Estimated by a model fitted to DFT

zircon-type HfSiO4, Zn substituting for Hf and N on the O sublattice on neighbouring sites
functional: ML-estimated HSE06
remark: shallow levels aren't counted
-2/-3 level below the conduction band minimum: 3.42 eV

hexagonal BN, C_B-W_B pair
functional: ML-predicted HSE06
remark: shallow levels aren't counted
ε(-1/-2) measured down from the conduction band edge: 0.26 eV

α-Al2O3, Li_i defect directly beside Lu occupying one Al site
functional: ML-HSE06
remark: shallow levels aren't counted
distance of the +1/-1 level below the conduction band: 0.9 eV

4H-SiC, Ge substituting for Si as a nearest neighbour of an interstitial Fe atom
functional: ML-HSE06
remark: shallow levels aren't counted
transition level below conduction band (+1/0): 1.08 eV

zinc-blende ZnTe, Cr_i-Na_i pair
functional: estimated HSE06
remark: shallow levels aren't counted
transition level below conduction band (+2/+1): 1.69 eV

anatase TiO2, Cu substituting for Ti immediately neighbouring a vacancy on the O sublattice
functional: surrogate HSE06
remark: shallow levels aren't counted
ε(+1/0) measured down from the conduction band edge: 2.06 eV

alpha-quartz SiO2 in P3_221, oxygen vacancy defect paired with an interstitial vanadium atom
functional: surrogate HSE06
remark: shallow levels aren't counted
(-/0) thermodynamic transition level below the conduction band edge: 1.04 eV

monoclinic HfO2, Nb on Hf's site next to interstitial Li
functional: ML-HSE06
remark: shallow levels aren't counted
ε(+2/+1) measured down from the conduction band edge: 2.21 eV

zinc-blende BAs, Ca replacing a B atom paired with F in place of one As atom
functional: surrogate HSE06
remark: shallow levels aren't counted
depth of the 0/-1 level below the CBM: 0.62 eV

rhombohedral LaAlO3, nearest-neighbor pair of a Cu atom occupying an Al site and substitutional As on the La sublattice
functional: estimated HSE06
remark: shallow levels aren't counted
transition level below conduction band (-4/-6): 0.02 eV